# ML estimates for real and hypothetical materials

Calculations on β-Al1.25In0.5Ga0.25O3/β-AlIn0.25Ga0.75O3 on β-Ga2O3(010) with an ML model of a dielectric-dependent hybrid + spin-orbit coupling (remark: this method failed a lab check) yield a hole barrier from the first layer into the second of -0.07 eV.
Calculations on Al on Mg's site in CaMg3SiSb4 (space group I41/a) with ML-HSE06 (remark: further charges may be stable) yield a transition level above valence band (0/-1) of 0.95 eV.
Calculations on amorphous Te0.69Al0.31O1.84 with ML-r2SCAN (remark: a learned potential made the glass) yield a formation energy of -1.91 eV/atom.
Calculations on Zn4SiW3O12 (space group Cm, No. 8) with ML-r2SCAN yield an electronic permittivity by r2SCAN of 5.22.
Calculations on the ThSe(100)/SiC2N4(110) interface with ML-r2SCAN+rVV10 with HSE06 band edges (remark: this method failed a lab check) yield an electron barrier of 2.24 eV.
Calculations on Pa2Ir2Si (space group C2/c, No. 15) with ML-r2SCAN yield a formation energy of -0.89 eV per atom.
Calculations on amorphous Ge16Nb15Zr31Se38 with ML-r2SCAN with HSE06's shift (remark: a learned potential made the glass; this method failed a lab check) yield an estimated Tauc gap of 2.19 eV.
With ML-r2SCAN, we obtain for TiNi2Ga/SiGe(110) an interface energy of 0.53 J/m².
Calculations on the Ba0.5Sr0.5TiO3/PbHf0.25Ti0.75O3 heterojunction on La0.5Bi0.5GaO3(001) with an ML model of a dielectric-dependent hybrid + spin-orbit coupling (remark: this method failed a lab check) yield an electron barrier from the first layer into the second of -0.01 eV.
With ML-r2SCAN+rVV10 with HSE06 band edges, we obtain for the Ir(111)/1L phosphorene contact (remark: this method failed a lab check) an electron barrier of 0.39 eV.
With ML-r2SCAN+rVV10, we obtain for BiSe7 (space group P1, No. 1) a shear modulus of 8.0 GPa.
Calculations on a native O interstitial (O_i) in Lu2W3O12 (space group P-421m, No. 113) (growth conditions giving the lowest defect formation energy) with ML-r2SCAN with HSE06 band edges (remark: further charges may be stable) yield a formation energy with Fermi level in mid gap of 2.24 eV.
Calculations on amorphous Se0.67Mo0.29As0.04 with ML-r2SCAN with HSE06's shift (remark: a learned potential made the glass; this method failed a lab check) yield an estimated Tauc gap of 1.80 eV.
Calculations on amorphous Se0.85Sb0.07Ge0.04Ga0.04 with ML-r2SCAN+D3 (remark: a learned potential made the glass) yield a formation energy of -0.04 eV/atom.
Calculations on amorphous zirconium-silicon-tellurium (30 at.% Zr, 30 at.% Si and 40 at.% Te) with ML-r2SCAN+rVV10 (remark: a learned potential made the glass) yield a density of 5.14 g/cm³.
Calculations on KCu2Ga(10-11) (space group R-3m, No. 166) with ML-r2SCAN yield a work function of 2.82 eV.
With ML-r2SCAN, we obtain for ScSi/ZnO(10-10) an interface energy of -3.08 J/m².
With ML-HSE06, we obtain for Fr2S2 (space group P-62m, No. 189) an estimated band gap of 2.46 eV.
Calculations on KVCl4 (space group R3m, No. 160) with ML-HSE06 yield an estimated band gap of 2.87 eV.
Calculations on Ba3SiN5 (space group P4/ncc) with ML-r2SCAN0 yield an electronic permittivity of 5.17.
Calculations on the SiGe–amorphous Ge0.6Zn0.4O1.6 interface with ML-r2SCAN with hybrid band edges (remark: a learned potential made the glass; this method failed a lab check) yield an electron barrier of 0.21 eV.
With ML-r2SCAN+rVV10, we obtain for Zn3HgSeS4 (space group Cc, No. 9) a hole mass of 0.92 m_e.
With ML-r2SCAN+U, we obtain for Mg3Cu9Mo4O24 (space group P63/mmc, No. 194) an estimated band gap of 1.29 eV.
With ML-r2SCAN, we obtain for Lu3Sc2Al3O12 garnet (remark: without LO-TO splitting) a highest zone-center phonon of 852 cm⁻¹.